ML estimates for materials that may not exist (not simulated directly).

Calculations on orthorhombic MnZrO4 (#65) with ML-r2SCAN, quasi-harmonic to first order yield a mean linear thermal expansion at 300 K by r2SCAN of 4.6 10⁻⁶/K.